# Learned estimates of DFT results for known or invented materials (not simulated directly)

Calculations on amorphous Ti41Fe26Y16Si17 with ML-DFT-r2SCAN (remark: a learned potential made the glass) yield a formation energy of -0.17 eV/atom.
Calculations on a Rh(001)/paratellurite-type TeO2(101) stack with ML-r²SCAN+rVV10 with HSE06 band edges yield an electron barrier of 2.00 eV.
With ML-r²SCAN+rVV10 with HSE06 band edges, we obtain for ML Bi2Se3 contacted by Sb(01-12) (remark: this method failed a lab check) an electron barrier of -0.73 eV.
With ML-r²SCAN+rVV10, we obtain for the orthorhombic lithium selenoindate (0 1 0) surface an ionization potential of 6.29 eV.